Estimated by a model fitted to DFT

## P42/mnm MoO2(001) on a F-43m NdPdBi(100) substrate
estimated r²SCAN+rVV10 results
remark: this method failed a lab check: work of separation
work of separation W_sep: 1.87 J/m^2

## Pm-3m TiRe(110) on a Fm-3m PbS(110) substrate
estimated r²SCAN+rVV10 results
remark: this method failed a lab check: work of separation
work of separation W_sep: 2.66 J/m^2

## Pm-3m PrCd(100) on an I4/mmm Sr4As2O(101) substrate
estimated r²SCAN+rVV10 results
remark: this method failed a lab check: work of separation
work of separation W_sep: 1.13 J/m^2

## Cmcm TiSi2(021) on a R-3c LaCuO3(10-14) substrate
estimated r²SCAN+rVV10 results
work of separation W_sep: 3.17 J/m^2

## Pm-3n Nb3Sn(100) on a Fm-3m SrO(100) substrate
estimated r²SCAN+rVV10 results
remark: this method failed a lab check: work of separation
work of separation W_sep: 1.61 J/m^2

## R-3m NaRhO2(10-14) on an I-42d AgGaSe2(101) substrate
estimated r²SCAN+rVV10 results
work of separation W_sep: 1.11 J/m^2

## Fm-3m HfC(100) on P21/c La2SiO5(100)
estimated r²SCAN+rVV10 results
remark: this method failed a lab check: work of separation
work of separation W_sep: 1.4 J/m^2

## I41md TaP(001) on an I-42m Cu2HgSiTe4(110) substrate
estimated r²SCAN+rVV10 results
remark: this method failed a lab check: work of separation
work of separation W_sep: 2.54 J/m^2

## Ti2N(101) with a Rh(111) overlayer
estimated r²SCAN+rVV10 results
remark: this method has passed no lab check, and failed one on pairs that react
work of separation W_sep: 4.39 J/m^2

## C2/m TaAs2(20-1) on a Fddd TiSi2(001) substrate
estimated r²SCAN+rVV10 results
work of separation W_sep: 2.28 J/m^2

## Pnma Ni3B(011) on a Pm-3m ErMg(100) substrate
estimated r²SCAN+rVV10 results
work of separation W_sep: 4.03 J/m^2

## Imma BaAg2(011) on an Im-3m Na(100) substrate
estimated r²SCAN+rVV10 results
work of separation W_sep: 0.6 J/m^2

## Pnnm FeSe2(010) on a Pa-3 MgTe2(110) substrate
estimated r²SCAN+rVV10 results
work of separation W_sep: 0.71 J/m^2

## Fm-3m CsF(100) on F-43m AlSb(100)
estimated r²SCAN+rVV10 results
work of separation W_sep: 0.77 J/m^2

## Cmcm YGe3(010) on an Im-3m Mo(110) substrate
estimated r²SCAN+rVV10 results
work of separation W_sep: 4.2 J/m^2

## I4/mmm Ba4Sb2O(001) on Cmcm Gd3NbO7(100)
estimated r²SCAN+rVV10 results
work of separation W_sep: 1.3 J/m^2

## F-43m LuNiSb(100) on a Pa-3 RuSe2(100) substrate
estimated r²SCAN+rVV10 results
work of separation W_sep: 2.13 J/m^2

## I4/mmm In(101) on a P-3m1 Tm2O2S(0001) substrate
estimated r²SCAN+rVV10 results
remark: this method failed a lab check: work of separation
work of separation W_sep: 0.87 J/m^2

## Pm-3m NiAl(110) on Pm-3n V3Sb(110)
estimated r²SCAN+rVV10 results
work of separation W_sep: 4.39 J/m^2

## Pnma Sr2Sn(001) on a F-43m InP(100) substrate
estimated r²SCAN+rVV10 results
work of separation W_sep: 1.27 J/m^2

## P21 HfZrO4(001) [ferroelectric hafnia (100)] on P-31m CdAs2O6(10-12)
estimated r²SCAN+rVV10 results
work of separation W_sep: 1.55 J/m^2

## Pnma ZrGe(001) on a P21/m PbTi3O7(100) substrate
estimated r²SCAN+rVV10 results
remark: this method failed a lab check: work of separation
work of separation W_sep: 1.26 J/m^2

## Pnma TiSi(110) on a P4/nmm ZrSiS(001) substrate
estimated r²SCAN+rVV10 results
work of separation W_sep: 0.95 J/m^2

## P63/mmc Zr(0001) on P63/mmc BaAgP(11-20)
estimated r²SCAN+rVV10 results
remark: this method failed a lab check: work of separation
work of separation W_sep: 2.2 J/m^2